At the ML-r²SCAN level, ZnBeSe2 (Pmc21, no. 26) shows an ε_0 − ε_∞ of 2.6.
At the ML-r²SCAN level, SrLuIn7GeO10 (Pmm2, no. 25) shows an ε_0 − ε_∞ of 10.
According to ML-r2SCAN and r2SCAN+rVV10, Ca(AsF6)2 (Fmm2, no. 42) has an ε_0 − ε_∞ of 2.3.
At the ML-r2SCAN and PBEsol+U level, BaMn2As2 (I4/mmm, no. 139) shows an ε_0 − ε_∞ of 10.
At the ML-r2SCAN and HSE06 level, Mn2O2(CN2) (P-3m1) shows an ε_0 − ε_∞ of 7.
According to ML-r²SCAN, Cs8(NO2)(N3)7 (Pc) has an ε_0 − ε_∞ of 3.5.
According to ML-r2SCAN and PBEsol+U, CaMn2As2 (I4mm, no. 107) has an ε_0 − ε_∞ of 11.
According to ML-r²SCAN, MgCdS2 (Cm, no. 8) has an ε_0 − ε_∞ of 3.0.
At the ML-r²SCAN level, SrBe2As2 (P-3m1, no. 164) shows an ε_0 − ε_∞ of 5.
According to ML-r2SCAN and r2SCAN+rVV10, MnZnAs2Ir2F24 (P1, no. 1) has an ε_0 − ε_∞ of 2.4.
According to ML-r2SCAN+U and HSE06, TlEuF4 (Pnma) has an ε_0 − ε_∞ of 14.
At the ML-r²SCAN level, Zn2SeS (P-4m2) shows an ε_0 − ε_∞ of 3.1.
At the ML-r²SCAN level, C20H15Br2NO (P-1, no. 2) shows an ε_0 − ε_∞ of 0.8.
According to ML-r²SCAN, LaBe2VN4 (Pmn21, no. 31) has an ε_0 − ε_∞ of 12.
According to ML-r2SCAN+U and HSE06, Co2Al2O7 (I41/amd, no. 141) has an ε_0 − ε_∞ of 7.
At the ML-r2SCAN+U and HSE06 level, ZnNiGe2O6 (C2/c, no. 15) shows an ε_0 − ε_∞ of 5.